Predictions of a model fitted to DFT for real and hypothetical materials.

| formula | functional | spacing [Å] |
|---|---|---|
| Nb (110)/ilmenite-structured MgTiO₃ (0001) | ML-r²SCAN+rVV10 | 1.69 |
| Cu (001)/scheelite-structured SrMoO₄ (001) | ML-r²SCAN+rVV10 | 1.94 |
| Rh (111)/V-terminated A15-structured V₃Si (001) | ML-r²SCAN+rVV10 | 1.71 |
| Sr(001) on W-ended W2B(001) (CuAl2 structure) | ML-r²SCAN+rVV10 | 2.81 |
| TiN(001) on PbWO4(101) (scheelite structure) | ML-r²SCAN+rVV10 | 2.19 |
| Au (111)/MnP-structured PtSi (011) | ML-r²SCAN+rVV10 | 1.86 |
| RuAl (110)/N-terminated antiperovskite-structured Ti₃AlN (001) | ML-r²SCAN+rVV10 | 2.09 |
| Pd (001)/TiSi₂ (111) (C49 type) | ML-r²SCAN+rVV10 | 1.28 |
| Al(001) on Ca-ended CaTiO3(010) (orthorhombic perovskite structure) | ML-r²SCAN+rVV10 | 2.32 |
| Sb (0001)/rock salt-structured BaO (110) | ML-r²SCAN+rVV10 | 2.44 |
| Al (001)/rutile-structured SnO₂ (110) | ML-r²SCAN+rVV10 | 1.33 |
| Ti (0001)/orthorhombic perovskite-structured YAlO₃ (001) | ML-r²SCAN+rVV10 | 1.34 |
| Al (001)/Nb-terminated 211 MAX-structured Nb₂AlC (0001) | ML-r²SCAN+rVV10 | 2.20 |
| Ir (001)/pseudobrookite-structured Ta₃N₅ (011) | ML-r²SCAN+rVV10 | 1.07 |
| RuAl (110)/C-terminated tungsten carbide-structured WC (0001) | ML-r²SCAN+rVV10 | 1.44 |
| Ca (111)/SiC (110) (zinc blende type) | ML-r²SCAN+rVV10 | 1.98 |
| Sn(100) on ZrSiO4(101) (zircon structure) | ML-r²SCAN+rVV10 | 2.54 |
| Al3Sc(111) on TaN-ended Ta2N(−12−11) (ε-Fe2N structure) | ML-r²SCAN+rVV10 | 2.22 |
| Y (0001)/Ta-terminated ε-Fe2N-structured Ta₂N (0001) | ML-r²SCAN+rVV10 | 2.62 |
| CuZn (110)/CuAl2-structured Ta₂Si (101) | ML-r²SCAN+rVV10 | 1.84 |
| CuAu(101) on BeO(11−20) (wurtzite structure) | ML-r²SCAN+rVV10 | 2.45 |
| Cu(001) on PbWO4(101) (scheelite structure) | ML-r²SCAN+rVV10 | 2.13 |
| In (101)/Al-terminated 211 MAX-structured Nb₂AlC (0001) | ML-r²SCAN+rVV10 | 2.49 |
| Zn (0001)/SiC (110) (zinc blende type) | ML-r²SCAN+rVV10 | 2.09 |